{"formula": "YNiAg6", "sg": "P4/mmm", "xc": "ML-DFT (r2SCAN)", "incompressibility [GPa]": 100}
{"formula": "Ac3Ce3LuN7", "sg": "#146", "xc": "ML-DFT (r2SCAN)", "incompressibility [GPa]": 118}
{"formula": "Cu2InSn", "sg": "#38", "xc": "ML-r²SCAN+rVV10", "incompressibility [GPa]": 89}
{"formula": "Ba2AsVO6", "sg": "#139", "xc": "ML-r²SCAN+U", "incompressibility [GPa]": 134}